Estimates, from a fitted model

Figure 3. Structure of Li₈Zn₂Si₃ (space group R3c), whose ML-estimated a-axis length is 2.802 Å.

Figure 3. Structure of Ga₀.₁₅SbAs₀.₈₅, whose ML-estimated E_g is 0.81 electron-volts.

Figure 3. Structure of Sr₂P₂PtS₈, whose ML-estimated electron affinity is 3.1 eV.

Figure 3. Structure of Eu₂Ge₀.₁Si₁.₉O₇, whose ML-estimated E_g is 3.38 electron-volts.

Figure 3. Structure of Zn₀.₉₈Ga₀.₀₁P₀.₀₂S₀.₉₉, whose ML-estimated E_g is 3.53 electron-volts.

Figure 3. Structure of Cs2Tl2P2HO10, whose ML-estimated E_g is 4.69 electron-volts.

Figure 3. Structure of Li₅TaO₅, whose ML-estimated static permittivity is 13.4.

Figure 3. Structure of TeH6CNCl3, whose ML-estimated ionisation potential is 5.7 eV.

Figure 3. Structure of SrZrF₆, whose ML-estimated bulk modulus B is 35.0 GPa.

Figure 3. Structure of Cs₄Al₄Sb₁.₉P₁₇.₁, whose ML-estimated E_g is 0.29 electron-volts.

Figure 3. Structure of SmTlS₂, whose ML-estimated heat conductivity is 0.77 W m⁻¹ K⁻¹.

Figure 3. Structure of O₂PdSn, whose ML-estimated Debye temperature Θ_D is 476 K.